# Predictions of a model fitted to DFT for known or invented materials (not simulated directly)

With ML-r2SCAN, we obtain for a stack with a mixed oxide of europium (50%) and holmium (50%) between amorphous SiO2 and amorphous HfO2 (remark: a learned potential made the glass; this method failed a lab check; the HfO2 is largely crystalline) a threshold shift of -0.39 V.